# Output of a DFT surrogate for possibly hypothetical materials

| compound | space group | case | theory | remark | result |
|---|---|---|---|---|---|
| Zn₃₅SnTe₃₆ | P3m1, No. 156 | - | ML-r²SCAN+rVV10 | - | me* 0.28 m_e |
| a-Sn₁₆In₁₁.₇Zn₁₁.₃O₆₀.₉ | - | - | ML-r²SCAN+rVV10 | a learned potential made the glass | E_form -1.72 eV/atom |
| CdZn4Te4Se | Imm2 | N on Se's site | ML-HSE | further charges may be stable | transition level ε(0/−) measured from the VBM 0.03 eV |
| ZnInAlO₄ | Cmcm, No. 63 | Co substituting for Zn (Co_{Zn}) | ML-DD-RSH-CAM | further charges may be stable | transition level ε(0/−) measured from the VBM 5.12 eV |
| LaGaO3/La0.5Y0.5ScO3 on CaTiO3(001) | - | - | an ML model of a dielectric-dependent hybrid with spin–orbit coupling | this method failed a lab check | Ec(La₀.₅Y₀.₅ScO₃) - Ec(LaGaO₃) 0.72 eV |
| half-Heusler DyPtSb | - | missing Sb atom (V_{Sb}) | ML-HSE | further charges may be stable; 4f levels left out | transition level ε(0/−) measured from the VBM 0.45 eV |
| AlTiTaO₆ | P321, No. 150 | - | ML-r²SCAN, quasi-harmonic to first order | - | direction-averaged linear expansion coefficient αL(300 K) computed with the r2SCAN functional 5.9 ppm/°C |
| Sc₁₅ZnMn₈ | P3m1, No. 156 | - | ML-r²SCAN | - | ΔEf -0.02 eV/atom |
| a-InAlTeSe (atomic ratio In:Al:Te:Se = 48:13:26:13) | - | - | ML-r²SCAN+rVV10 | a learned potential made the glass | Young's modulus of elasticity 36.7 GPa |
| Hf (hafnium) | P6₃/mmc, No. 194 | Ge at infinite dilution | ML-r²SCAN | - | E_sol relative to the pure solute element -0.63 eV |
| Pd6SnBi2 | Pnma | (112) surface | ML-r²SCAN | - | work function Φ 4.45 eV |
| SiC(110) [F4̄3m] on a tetragonal ZrO₂(100) substrate, lattice match 2 | - | - | ML-r²SCAN+rVV10 with HSE06 band edges | - | Ev(SiC) - Ev(ZrO₂) 2.67 eV |
| LaIrSn₃ | Pmn2₁, No. 31 | neutral missing La atom (V_{La}), lanthanum-rich environment | ML-r²SCAN | - | formation energy 3.77 eV |
| Ir(111)/1L SnSe₂ junction | - | - | ML-r²SCAN+rVV10 with HSE06 band edges | this method failed a lab check | n-type barrier height 0.11 eV |
| CdZnS₂ | I4̄2d, No. 122 | missing S atom (V_{S}), in the growth environment that most promotes this defect | ML-r²SCAN+rVV10 with HSE06 band edges | further charges may be stable | formation energy ΔEf with the Fermi level at the center of the bandgap 1.55 eV |
| Zr₂Bi₂H | C2/m, No. 12 | (201̄)-oriented surface | ML-r²SCAN+rVV10 | - | work function Φ 4.07 eV |
| NiPd4Pt2 | Cmmm | (061) surface | ML-r²SCAN | - | work function Φ 5.14 eV |
| NaAs₄O₆(N₃) | P3m1, No. 156 | (112̄0)-oriented surface, from the bulk band edges | ML-r²SCAN | - | VBM depth below vacuum 5.71 eV |
| Y₅MnIn₂Sn₂Pt₂ | Pmmm, No. 47 | - | ML-r²SCAN | - | estimated bandgap energy 0.00 eV |
| ZrIr₂/Si(100) interface, with interfacial Li | - | - | ML-r²SCAN | - | interface energy E_int -0.10 J/m2 |
| YTh₃C₂As₂ | C2, No. 5 | - | ML-r²SCAN | - | estimated bandgap energy 0.00 eV |
| Ti₈C₅(011̄2) deposited on Ir₃Ge₇(110) | - | - | ML-r²SCAN+rVV10 | this method failed a lab check | work of separation W_sep 2.91 J/m2 |
| ZnP₂ (zinc diphosphide) | P2₁/c, No. 14 | interstitial Co (Coᵢ) | an ML model of the study of a defect (r²SCAN, against HSE06's band edges) | further charges may be stable | E_form (mid-gap Fermi level, growth conditions favoring the defect) 2.54 eV |
| monoclinic tungsten trioxide-structured WO₃(1̄01) with a Pb(001) overlayer | - | - | ML-r²SCAN+rVV10 | this method failed a lab check | work of separation W_sep 0.53 J/m2 |